Surrogate-model predictions

Within ML-HSE06, interstitial Be next to interstitial O in InGaZnO4 (P2/m) (an ordered alloy) (remark: shallow levels aren't counted) is found to have a transition level ε(0/2+) measured down from the CBM of 1.41 eV.
Substitutional Te on the N site next to a missing Al atom in 2H-AlN was studied in ML-predicted HSE06 (remark: shallow levels aren't counted), where its transition level ε(2-/0) measured down from the CBM equals 2.56 eV.
Zn on Al's site next to interstitial Be in alpha-Al2O3 (R-3c) was studied in ML-estimated HSE06 (remark: shallow levels aren't counted), where its transition level ε(-/+) measured down from the CBM equals 1.74 eV.
Substitutional Ba on the Zr site next to substitutional Ga on the Hf site in ordered Hf0.5Zr0.5O2 (#7) (ordered alloy) was studied in ML-estimated HSE06 (remark: shallow levels aren't counted), where its transition level ε(-/0) measured down from the CBM equals 4.65 eV.